# Values estimated by a neural network for possibly hypothetical materials

Task: estimate the ML-r2SCAN meta-GGA result for Ni2SiP5 in C2/m.
Answer: (ρλ)_max (worst transport axis) 38.3 ×10⁻¹⁶ Ω m²

Q: What does ML-DD-RSH-CAM give for a H interstitial defect in rhombohedral AgNO3 in R3c, #161 (remark: further charges may be stable)?
A: The (+/0) donor level below the conduction band is 2.98 eV.

Q: What does ML-r2SCAN meta-GGA give for orthorhombic La2SnS5 in Pbam, #55 (T = 300 K)?
A: The 4ph percentage of the scattering rate of heat-carrying modes is 8.3.

Task: estimate the ML-r2SCAN meta-GGA result for monoclinic Be3Fe5Co6IrW in Cm, #8.
Answer: 11 component of the elastic stiffness tensor in Voigt notation 341 GPa

Task: estimate the ML-r2SCAN meta-GGA result for tetragonal Rb2Be(O3)4 in I4/mmm, #139.
Answer: dE_g/dP -13 meV/GPa

Q: What does ML-r2SCAN meta-GGA give for trigonal HfZrGeC in P-3m1, #164?
A: The absorption cross section per unit volume of a small sphere in water from 400 to 700 nm is 13.6 μm²/μm³.

Task: estimate the ML-r2SCAN meta-GGA result for monoclinic Sc2Ti3ZnN8 in Cm, #8.
Answer: Poisson ratio (ν) 0.304

Q: What does ML-r2SCAN meta-GGA give for tetragonal Ru4RhO5 in P4/mmm, #123?
A: The bulk modulus divided by modulus of rigidity is 2.33.

Task: estimate the ML-r2SCAN meta-GGA result for Rh4Zn2SnSi in P4/mmm.
Answer: R(650 nm) 49.1 %

Q: What does ML-r2SCAN meta-GGA give for tetragonal SrLa2Sn in P4/mmm, #123?
A: The universal anisotropy index (5G_V/GR + KV/KR − 6) is 0.36.

Task: estimate the ML-r2SCAN meta-GGA result for tetragonal Ni9Ga2V in P4/mmm, #123.
Answer: R(633 nm) 70.8 %

Task: estimate the ML-r2SCAN meta-GGA result for GaOs6Al5 in Cmmm.
Answer: largest phonon band gap 40 1/cm

Q: What does ML-r2SCAN meta-GGA give for monoclinic LiAc(CN2)2 in P2_1/m, #11 (T = 300 K)?
A: The lattice thermal conductivity is 4.0 W/mK.

Task: estimate the ML-r2SCAN meta-GGA result for orthorhombic ordered LaSr0.5Ca0.5 in Immm, #71.
Answer: ε2^inter(2 eV) 14.1

Task: estimate the ML-r2SCAN shifted to the HSE06 gap with spin–orbit coupling result for tetragonal K2SiCdBi2 in P4bm, #100.
Answer: limiting efficiency of a 0.5-micrometre-thick solar cell based on the direct absorption spectrum 3.7 %

Task: estimate the ML-r2SCAN meta-GGA result for cubic In5Zr3 in Pm-3m, #221.
Answer: visible light transmission (VLT) through a 10 nm film 20.2 %

Q: What does ML-r2SCAN+rVV10 give for amorphous Ge54Se46 (remark: a learned potential made the glass)?
A: The average coordination number is 3.1.

Task: estimate the ML-r2SCAN meta-GGA result for cubic YB6 in Pm-3m, #221.
Answer: ε2^inter(2 eV) 0.76

Task: estimate the ML-r2SCAN meta-GGA result for hexagonal CaRh6BiAs3 in P-6m2, #187.
Answer: CIE L* 77.0

Q: What does ML-r2SCAN+rVV10 give for triclinic Bi3Mo6P2SO9 in P1, #1?
A: The ε2^inter(0.5 eV) is 5.1.

Q: What does ML-r2SCAN meta-GGA give for tetragonal K5LuW4O16 in I4_1/a, #88?
A: The transverse sound velocity is 1.84 km/s.

Q: What does ML-r2SCAN meta-GGA give for tetragonal tungsten bronze K2LaNb5O15 in P4/mbm, #127?
A: The in-plane (ab) hole effective mass is 4.7 m_e.

Task: estimate the ML-r2SCAN meta-GGA result for orthorhombic Y5RhPt2 in Pbam, #55.
Answer: R(450 nm) 41.6 %

Task: estimate the ML-r2SCAN meta-GGA result for triclinic ZnCu3O4 in P1, #1 (T = 300 K).
Answer: 100 × κC/(κP + κC) 2.7

Task: estimate the ML-r2SCAN meta-GGA result for Ag3Zn5 in P42/nmc.
Answer: R(633 nm) 73.4 %

Q: What does ML-r2SCAN+rVV10 give for triclinic FrNa2PS4 in P-1, #2?
A: The bulk modulus divided by modulus of rigidity is 2.41.

Q: What does ML-r2SCAN with spin–orbit coupling give for cubic Sr3Al2F12 in Ia-3d, #230?
A: The conduction-band spin splitting Δc is 0.0 meV.

Q: What does ML-r2SCAN meta-GGA give for orthorhombic FeAg24Sn7 in Imm2, #44?
A: The R(633 nm) is 71.9 %.

Task: estimate the ML-r2SCAN+rVV10 shifted to the HSE06 gap result for monoclinic Sr24Te7Se14SO2 in C2/c, #15.
Answer: real refractive index (589 nm) 2.36

Task: estimate the ML-r2SCAN meta-GGA result for orthorhombic TaV3Mn4 in Pmmm, #47.
Answer: ε2^inter(3 eV) 21.6

Task: estimate the ML-r2SCAN+rVV10 result for cubic K2TiCl6 in Fm-3m, #225.
Answer: vibrational free energy F_vib at T = 200 K -2.2 meV atom⁻¹

Task: estimate the ML-r2SCAN+U result for a neutral missing Ni atom in monoclinic Sr6Mn12Ni2PdRh in P2_1/c, #14 (at the Ni-rich extreme).
Answer: unrelaxed formation energy E_f 1.43 eV